Estimated by a model fitted to DFT

{"compound": "TaAs (001) [I4_1md]/Zn2V2O7 (110) [C2/m]", "method": "ML-estimated r²SCAN+rVV10", "remark": "this method failed a lab check: work of separation", "work of separation [J/m²]": 2.8}
{"compound": "Nb5Te4 (110) [I4/m]/HfSi2 (001) [Cmcm]", "method": "ML-estimated r²SCAN+rVV10", "work of separation [J/m²]": 1.7}
{"compound": "Cr (110) [Im-3m]/Sc2Te3 (001) [Fddd]", "method": "ML-estimated r²SCAN+rVV10", "remark": "this method failed a lab check: work of separation", "work of separation [J/m²]": 1.6}
{"compound": "P-3m1 Ag2F(01-11) on Fm-3m SrSe(100)", "method": "ML-estimated r²SCAN+rVV10", "remark": "this method failed a lab check: work of separation", "work of separation [J/m²]": 1}
{"compound": "I41md TaP(001) on P4/nmm TaMoN(001)", "method": "ML-estimated r²SCAN+rVV10", "work of separation [J/m²]": 3.1}
{"compound": "NbRu (111) [P4/mmm]/NbBO4 (110) [I4_1/amd]", "method": "ML-estimated r²SCAN+rVV10", "remark": "this method failed a lab check: work of separation", "work of separation [J/m²]": 2.4}
{"compound": "LaRh (111) [Cmcm]/ScAl3 (110) [Pm-3m]", "method": "ML-estimated r²SCAN+rVV10", "work of separation [J/m²]": 2.6}
{"compound": "Pb(001) on C-ended Ti3AlC(111) (antiperovskite structure)", "method": "ML-estimated r²SCAN+rVV10", "remark": "this method has passed no lab check, and failed one on pairs that react", "work of separation [J/m²]": 1.7}
{"compound": "YSi2 (001) [I4_1/amd]/Fe3Al (110) [Fm-3m]", "method": "ML-estimated r²SCAN+rVV10", "work of separation [J/m²]": 3.2}
{"compound": "B13C2 (0001) [R-3m]/NdPt2 (111) [Fd-3m]", "method": "ML-estimated r²SCAN+rVV10", "work of separation [J/m²]": 4.6}
{"compound": "Pd (111)/Ta2C (0001) (anti-CdI2 type) interface", "method": "ML-estimated r²SCAN+rVV10", "remark": "this method has passed no lab check, and failed one on pairs that react", "work of separation [J/m²]": 5.6}
{"compound": "P63mc PbI2(0001) on Fd-3m Ge(110)", "method": "ML-estimated r²SCAN+rVV10", "work of separation [J/m²]": 0.3}
{"compound": "Fd-3m MgAl2O4(110) on Pnma GdScO3(001)", "method": "ML-estimated r²SCAN+rVV10", "work of separation [J/m²]": 2.8}
{"compound": "AlGaN2 (100) [Pmc2_1] [wurtzite (11-20)]/WO3 (001) [P4/nmm]", "method": "ML-estimated r²SCAN+rVV10", "work of separation [J/m²]": 1.1}
{"compound": "NbN (10-10) [P-6m2]/CdAs2 (100) [I4_122]", "method": "ML-estimated r²SCAN+rVV10", "remark": "this method failed a lab check: work of separation", "work of separation [J/m²]": 0.7}
{"compound": "Ag3Sn (100) [Pmmn]/TaAs (101) [I4_1md]", "method": "ML-estimated r²SCAN+rVV10", "work of separation [J/m²]": 1.9}